# Neural-network predictions for materials that may not exist

| compound | symmetry | theory | −Re(ε)/Im(ε) at a wavelength of 633 nm |
|---|---|---|---|
| Pd3Ag2As | Cmc2_1, #36 | ML-r2SCAN | 0.27 |